Machine-learning estimates, not calculations

cubic VFeSb(100) on a triclinic Nb2Se9(001) substrate / ML-estimated r2SCAN+rVV10 / W_sep: 2 J/m2